Crystal & Theory & Remark & W$_{sep}$ (unrelaxed) [J/m2] \\
\hline
crystalline Hf3ZrN4 on amorphous ZrO2 & ML-r²SCAN & a learned potential made the glass & 2.9 \\